A fitted model's guesses for known or invented materials (not calculations).

## Te₂₂.₇La₁₂.₈O₆₄.₅ glass
ML-r2SCAN+rVV10 results
remark: a learned potential made the glass
density ρ: 5.62 g/cc

## amorphous Al59B23Zr16Sr2 oxide
ML-r2SCAN+rVV10 results
remark: a learned potential made the glass
density ρ: 3.42 g/cc

## La₂₃Sr₉.₇Hf₇.₇O₅₉.₆ glass
ML-r2SCAN+rVV10 results
remark: a learned potential made the glass
density ρ: 6.35 g/cc

## Al2O3-CaO-SiO2 glass (16.9 mol% CaO and 13.6 mol% SiO2, balance Al2O3)
ML-r2SCAN+rVV10 results
remark: a learned potential made the glass
density ρ: 3.03 g/cc

## amorphous Sb45Zn31Si24 oxide
ML-r2SCAN+rVV10 results
remark: a learned potential made the glass
density ρ: 4.99 g/cc

## glassy iron-zirconium-cobalt (83 at.% Fe, 10 at.% Zr and 7 at.% Co)
ML-DFT-r2SCAN results
remark: a learned potential made the glass
density ρ: 7.62 g/cc

## titanium-antimony-sulfur glass (79 at.% Ti, 13 at.% Sb and 8 at.% S)
ML-r2SCAN+rVV10 results
remark: a learned potential made the glass
density ρ: 5.02 g/cc

## antimony-sulfur glass (56 at.% Sb and 44 at.% S)
ML-r2SCAN+rVV10 results
remark: a learned potential made the glass
density ρ: 4.73 g/cc

## arsenic-tellurium-selenium glass (24 at.% As, 60 at.% Te and 16 at.% Se)
ML-r2SCAN+rVV10 results
remark: a learned potential made the glass
density ρ: 5.33 g/cc

## tin-germanium-selenium glass (17 at.% Sn, 16 at.% Ge and 67 at.% Se)
ML-r2SCAN+rVV10 results
remark: a learned potential made the glass
density ρ: 4.62 g/cc

## amorphous Ti67Nb29Cu4 oxide
ML-r2SCAN+rVV10 results
remark: a learned potential made the glass
density ρ: 4.21 g/cc

## Al₂₀.₈Zr₉.₆Ge₆.₄Y₃.₂O₄₄.₅N₁₅.₆ glass
ML-r2SCAN+rVV10 results
remark: a learned potential made the glass
density ρ: 4.25 g/cc